Values estimated by a neural network for real and hypothetical materials (not first-principles results).

formula & space group & system & method & remark & result \\
\hline
Si/Al$_2$O$_3$ interface & - & - & ML-r2SCAN with hybrid band edges, after melting in r2SCAN & this method failed a lab check & conduction-band offset ΔE$_c$ (Al$_2$O$_3$ relative to Si) 1.56 eV \\
H$_{21}$C$_{23}$Br$_4$N$_3$ & Imm2 & - & ML-r2SCAN+rVV10 & - & electron effective mass m* 5.7 m₀ \\
cubic BAs(110)/hexagonal YCuO$_2$(11$\bar{2}$2), coincidence cell 2 & - & - & ML-r2SCAN+rVV10 & this method failed a lab check & work of separation per unit area 1.43 J/m2 \\
Be1 Hg1 Te2 & I$\bar{4}$2d & H interstitial defect, in the growth regime where the defect forms most readily & ML-r2SCAN+rVV10 with HSE06 band edges & further charges may be stable & formation energy with the Fermi level at midgap 1.93 eV \\
Si3N4 & P63/m & Si vacancy & ML-HSE06 & further charges may be stable & (0/−1) acceptor level above the valence band 1.68 eV \\
Nb(100)/monolayer arsenene contact & - & - & ML-r2SCAN+rVV10 with HSE06 band edges & this method failed a lab check & φ$_{Bn}$ 1.22 eV \\
O4 Se1 Zr1 & P2$_1$2$_1$2$_1$ & (001) surface & ML-r2SCAN+rVV10 & - & valence band maximum below the vacuum level 7.07 eV \\
Ti3Mg2C4 & R-3m & - & ML-r2SCAN & - & electrical resistivity at 300 K 23.1 uOhm cm \\